Approximate values: calculated results with some random noise added.

System: the vacancy-aluminum pair (V_O–Al_Y) in C-type Y2O3; functional: approximate r2SCAN; E(d = 4.51 Å) − E(nearest pair) for q = +2 (lowest found): 1.24 eV.
Evaluating the E(d = 4.48 Å) − E(nearest pair) for q = -2 (lowest found) for the titanium-carbon pair (Ti_Hf–C_O) in monoclinic ordered Hf0.5Zr0.5O2 (Pc, #7, ordered alloy structure) with approximate r2SCAN gives 0.48 eV.
The approximate r2SCAN E(d = 5.31 Å) − E(nearest pair) for q = -1 (lowest found) for Al on Y's site next to Ca on Y's site in cubic Y2O3 (Ia-3) is about 0.2 eV.
Within the approximate r2SCAN approximation, the E(d = 3.43 Å) − E(nearest pair) for q = 0 (lowest found) for the nitrogen-germanium pair (N_O–Ge_Al) in α-Al2O3 takes the value about 1.14 eV.
According to approximate r2SCAN, the E(d = 6.11 Å) − E(nearest pair) for q = -2 (lowest found) for P on Te's site next to P on Te's site in ZnTe (F-43m) equals about -0.26 eV.
